{"formula": "Li2Hf2VN5", "sg": "Cc", "xc": "ML-DFT (r2SCAN)", "predicted Eg [eV]": 1.39}
{"formula": "YHf3Ir2", "sg": "Pmc2_1", "xc": "ML-DFT (r2SCAN)", "elastic shear modulus [GPa]": 39.9}
{"formula": "Ca3SnO", "sg": "Pm-3m", "case": "Fe substituting for Ca (Fe_{Ca})", "xc": "ML-DD-RSH-CAM", "remark": "further charges may be stable", "(-/0) defect level above the top of the valence band [eV]": 0.26}
{"formula": "Fe2Ni7", "sg": "Cmmm", "case": "neutral Ni-site vacancy (V_{Ni}), under nickel-rich conditions", "xc": "ML-DFT (r2SCAN)", "ΔEf [eV]": 1.65}